These calculated values have been blurred a little, so none is exact

[approximate hybrid DFT (HSE06)] HfO2 [Pca21], Zr on Hf's site next to a vacancy of O: pair binding energy (energy cost of separating the pair) for Zr_Hf^{×} + v_O^{••} ⇌ (Zr_Hf-v_O)^{••} = 0.17 eV
[approximate hybrid DFT (HSE06)] alpha-Al2O3, yttrium incorporated on the aluminum sublattice paired with carbon incorporated on the aluminum sublattice (remark: the host may rearrange around C_Al–Y_Al(+3)): pair binding energy (energy cost of separating the pair) for C_Al^{••} + Y_Al^{•} ⇌ (C_Al-Y_Al)^{•••} = 0.7 eV
[approximate hybrid DFT (HSE06)] 4H-SiC, interstitial fluorine atom paired with a carbon interstitial (remark: the host may rearrange around C_i–F_i(+1)): pair binding energy (energy cost of separating the pair) for E_F at midgap = 1.42 eV